Surrogate-model predictions

hexagonal CSi (P6₃mc), diffusion of silicon-site lutetium via silicon vacancies, 4H, -1 charge state
functional: ML-estimated hybrid DFT (HSE06)
migration barrier: 4.71 eV

InP, Srᵢ diffusion, +2 charge state
functional: ML-predicted DFT (r2SCAN)
migration barrier: 1.33 eV